Rough figures, taken from calculations and perturbed at random

HfO2 (Pca21), Li migration by the interstitial mechanism, polar orthorhombic, charge +1 / approximate DFT-HSE06 / E$_{mig}$ along [0 0 1]: 1.19 eV